Machine-learning estimates for possibly hypothetical materials (not first-principles results).

Q: What does ML-r²SCAN give for V4Au3Ga (#139)?
A: The volume-normalized absorption cross section of a small nanosphere in water (700–1350 nm) is 5.43 μm²/μm³.

Q: What does ML-r²SCAN give for BaBeSi (#129)?
A: The mass-specific isochoric heat capacity at 298 K is 0.373 J g⁻¹ K⁻¹.